Please note that all values here are machine-learned estimates of the indicated method's results, not actual calculations or measurements. Some random noise has been added.

Within the ML-estimated HSE06 approximation, the binding energy (neutral pair relative to its separate neutral parts, positive if bound) for one Ga atom in place of a host Si atom directly beside the Pt-on-Si substitution in silicon takes the value 0.51 eV.
ML-estimated HSE06 association energy (energy released on pairing, with all species neutral) for C substituting for B and one P atom in place of a host N atom in adjacent positions in the cubic BN lattice: about 2.0 eV.
This section concerns one Na atom in an interstitial position at an interface site in the PtSn2/Si(001) stack (remark: an idealized interface), whose interfacial segregation energy in ML-estimated r2SCAN is -1.47 eV.
Property: minimum segregation energy (interface minus semiconductor interior, at the most favourable site); system: an interstitial vanadium atom at the interface of Co on Ge(110) (remark: an idealized interface); ML-estimated r2SCAN value: about -4.93 eV.
For Al substituting for Si at the Si(001) face beneath a layer of amorphous Ta0.6Si0.4O2.3 (remark: an idealized interface; a learned potential made the glass), ML-estimated r2SCAN gives the minimum segregation energy (interface minus semiconductor interior, at the most favourable site) as -1.1 eV.
The predicted defect-pair binding energy (all species neutral, positive for attraction) for the Nb interstitial immediately neighbouring Zn occupying one Si site in Si (Fd-3m), using ML-estimated HSE06, is 2.2 eV.
For the N interstitial at the junction of Sn and Si(111) (remark: an idealized interface), the ML-estimated r2SCAN dopant segregation energy (positive if the dopant prefers the semiconductor interior to every interface site) is about -0.8 eV.
Checked the ML-estimated HSE06 stepwise interstitial binding energy for interstitial Mn held at the Si4V cluster in germanium (remark: all defects neutral) and got 4.57 eV.
The table lists the ML-estimated HSE06 binding energy for a single F atom replacing Ge paired with one Sc atom in place of a host Ge atom at nearest-neighbour distance in SiGe (remark: all defects neutral) as 2.9 eV.
The ML-estimated HSE06 data give the incremental interstitial binding energy for one F atom in an interstitial position attached to the vacancy-centred Al3V cluster in Si (remark: all defects neutral) as 3.2 eV.
